These calculated values have been blurred a little, so none is exact.

Approximate DFT-r2SCAN puts the solute–vacancy pair binding energy (negative = repulsive) for diffusion of the W(Al)-V(Al) complex in fcc aluminium (No. 225) at about 0.10 eV.
Approximate DFT-r2SCAN predicts the solute–vacancy pair binding energy (negative = repulsive) for Re migration by the vacancy mechanism in Ti (P63/mmc, hcp, on Ti's site, paired with a vacancy of Ti) to be about 0.3 eV.
The solute–vacancy pair binding energy (negative = repulsive) that approximate DFT-r2SCAN assigns to diffusion of the Nb(Ti)-V(Ti) complex in hcp titanium (No. 194) is about 0.1 eV.
Next is diffusion of the Ga(Nb)-V(Nb) complex in bcc columbium (No. 229), where approximate DFT-r2SCAN puts the solute–vacancy pair binding energy (negative = repulsive) at about 0.36 eV.
Approximate DFT-r2SCAN predicts the solute–vacancy pair binding energy (negative = repulsive) for diffusion of the Ti(Ir)-V(Ir) complex in fcc iridium (No. 225) to be about -0.20 eV.
Approximate DFT-r2SCAN | diffusion of the Cu(W)-V(W) complex in bcc wolfram (No. 229) | solute–vacancy pair binding energy (negative = repulsive) | 0.20 eV
The approximate DFT-r2SCAN number for the solute–vacancy pair binding energy (negative = repulsive) of diffusion of the Ti(Rh)-V(Rh) complex in fcc metallic rhodium (No. 225) is about -0.07 eV.
The entry for diffusion of the Al(Ir)-V(Ir) complex in fcc iridium (No. 225) records the approximate DFT-r2SCAN solute–vacancy pair binding energy (negative = repulsive) as about -0.11 eV.
According to approximate DFT-r2SCAN, the solute–vacancy pair binding energy (negative = repulsive) for vacancy-mediated vanadium diffusion on the Ru sublattice in hcp elemental ruthenium (No. 194) equals 0.00 eV.
In approximate DFT-r2SCAN, the solute–vacancy pair binding energy (negative = repulsive) associated with diffusion of the Mg(Cu)-V(Cu) complex in fcc copper (No. 225) is about 0.24 eV.
Applied to Al migration by the vacancy mechanism in Ir (Fm-3m, fcc, on Ir's site, paired with a vacancy of Ir), approximate DFT-r2SCAN gives the solute–vacancy pair binding energy (negative = repulsive) as -0.16 eV.
Result for Cu migration by the vacancy mechanism in Ir (Fm-3m, fcc, on Ir's site, paired with a vacancy of Ir), approximate DFT-r2SCAN level, solute–vacancy pair binding energy (negative = repulsive): about -0.03 eV.
Method: approximate DFT-r2SCAN; property: solute–vacancy pair binding energy (negative = repulsive); structure: Co migration by the vacancy mechanism in Ta (Im-3m, bcc, on Ta's site, paired with a vacancy of Ta); value: about 0.34 eV.
The approximate DFT-r2SCAN prediction for the solute–vacancy pair binding energy (negative = repulsive) of Au migration by the vacancy mechanism in Al (Fm-3m, fcc, on Al's site, paired with a vacancy of Al) is 0.3 eV.
The approximate DFT-r2SCAN functional places the solute–vacancy pair binding energy (negative = repulsive) for diffusion of the Ag(W)-V(W) complex in bcc wolfram (No. 229) at 0.55 eV.
Approximate DFT-r2SCAN puts the solute–vacancy pair binding energy (negative = repulsive) for diffusion of the Ag(Ni)-V(Ni) complex in fcc nickel (No. 225) at about 0.26 eV.
The approximate DFT-r2SCAN solute–vacancy pair binding energy (negative = repulsive) for diffusion of the Mo(Nb)-V(Nb) complex in bcc columbium (No. 229) is about 0.1 eV.
